{"compound": "Ni(001) on MgO(110) (rock salt structure)", "method": "ML-r2SCAN+rVV10 with HSE06 band edges", "electron barrier [eV]": 3.13}
{"compound": "Pb(111) on top of BaF2(110) (fluorite structure)", "method": "ML-r2SCAN+rVV10 with HSE06 band edges", "electron barrier [eV]": 3.76}
{"compound": "NiAl(110) on top of CuAlO2(01−12) (delafossite structure)", "method": "ML-r2SCAN+rVV10 with HSE06 band edges", "electron barrier [eV]": 1.75}
{"compound": "Pd(001) on top of MgF2(101) (rutile structure)", "method": "ML-r2SCAN+rVV10 with HSE06 band edges", "electron barrier [eV]": 3.79}
{"compound": "Ru(0001) on SnO2(101) (rutile structure)", "method": "ML-r2SCAN+rVV10 with HSE06 band edges", "electron barrier [eV]": 0.18}
{"compound": "Co(0001) on top of Si3N4(10−10) (β-silicon nitride structure)", "method": "ML-r2SCAN+rVV10 with HSE06 band edges", "electron barrier [eV]": 3.60}
{"compound": "CuPd(110) on top of SiC(11−20) (4H structure)", "method": "ML-r2SCAN+rVV10 with HSE06 band edges", "electron barrier [eV]": 1.68}
{"compound": "Ru(0001) on top of PbF2(110) (fluorite structure)", "method": "ML-r2SCAN+rVV10 with HSE06 band edges", "electron barrier [eV]": 2.36}
{"compound": "Zr(0001) on top of TiO2(101) (rutile structure)", "method": "ML-r2SCAN+rVV10 with HSE06 band edges", "electron barrier [eV]": 0.38}
{"compound": "CuAu(101) on SrO(110) (rock salt structure)", "method": "ML-r2SCAN+rVV10 with HSE06 band edges", "electron barrier [eV]": 2.11}
{"compound": "Cr(110) on top of Sr-terminated SrZrO3(010) (orthorhombic perovskite structure)", "method": "ML-r2SCAN+rVV10 with HSE06 band edges", "electron barrier [eV]": 1.29}
{"compound": "In(101) on top of Ga2O3(01−12) (corundum structure)", "method": "ML-r2SCAN+rVV10 with HSE06 band edges", "electron barrier [eV]": 0.91}
{"compound": "Tl(0001) on top of MgGa2O4(001) (spinel structure)", "method": "ML-r2SCAN+rVV10 with HSE06 band edges", "electron barrier [eV]": 1.06}
{"compound": "Pb(111) on top of LiF(001) (rock salt structure)", "method": "ML-r2SCAN+rVV10 with HSE06 band edges", "electron barrier [eV]": 6.00}
{"compound": "Ta(110) on top of ZnO(10−10) (wurtzite structure)", "method": "ML-r2SCAN+rVV10 with HSE06 band edges", "electron barrier [eV]": -0.27}
{"compound": "Rh(001) on top of ZnWO4(010) (wolframite structure)", "method": "ML-r2SCAN+rVV10 with HSE06 band edges", "electron barrier [eV]": 0.82}
{"compound": "CoAl(110) on top of TiO2-terminated BaTiO3(001) (cubic perovskite structure)", "method": "ML-r2SCAN+rVV10 with HSE06 band edges", "electron barrier [eV]": 0.03}
{"compound": "Ag(111) on top of Ca-terminated CaZrO3(010) (orthorhombic perovskite structure)", "method": "ML-r2SCAN+rVV10 with HSE06 band edges", "electron barrier [eV]": 2.54}
{"compound": "Ti(0001) on PbF2(111) (fluorite structure)", "method": "ML-r2SCAN+rVV10 with HSE06 band edges", "electron barrier [eV]": 2.06}
{"compound": "Al3Sc(111) on top of HfO2(110) (polar orthorhombic hafnia structure)", "method": "ML-r2SCAN+rVV10 with HSE06 band edges", "electron barrier [eV]": 1.97}
{"compound": "Pd(111) on top of BaWO4(001) (scheelite structure)", "method": "ML-r2SCAN+rVV10 with HSE06 band edges", "electron barrier [eV]": 2.66}
{"compound": "Al(001) on top of SrF2(111) (fluorite structure)", "method": "ML-r2SCAN+rVV10 with HSE06 band edges", "electron barrier [eV]": 2.70}
{"compound": "Sn(100) on PbWO4(101) (scheelite structure)", "method": "ML-r2SCAN+rVV10 with HSE06 band edges", "electron barrier [eV]": 1.87}
{"compound": "Ag(001) on top of Al2SiO5(101) (andalusite structure)", "method": "ML-r2SCAN+rVV10 with HSE06 band edges", "electron barrier [eV]": 2.66}